According to ML-DFT-HSE06, N_O in triclinic Cu3Y2La4P3O6 (P-1) (remark: further charges may be stable) has an acceptor ionization energy (0/1-) of 0.00 eV.

According to ML-DFT-HSE06, F on Te's site in Cd2GeTe2Se (R3m) (remark: further charges may be stable) has an acceptor ionization energy (0/1-) of 1.00 eV.